Estimated by a model fitted to DFT

1. VN (110) covered by AgMg (110): ML-estimated r2SCAN+rVV10 (remark: this method has passed no lab check, and failed one on pairs that react) ideal work of separation 2.27 J/m2
2. Ce(001) on Mo2B(101) (CuAl2 structure): ML-estimated r2SCAN+rVV10 (remark: this method has passed no lab check, and failed one on pairs that react) ideal work of separation 3.68 J/m2
3. BaMoO4 (112) covered by CaHCl (001): ML-estimated r2SCAN+rVV10 ideal work of separation 0.6 J/m2
4. Ba4As2O (001) covered by NiSi (001): ML-estimated r2SCAN+rVV10 (remark: this method failed a lab check: work of separation) ideal work of separation 1.57 J/m2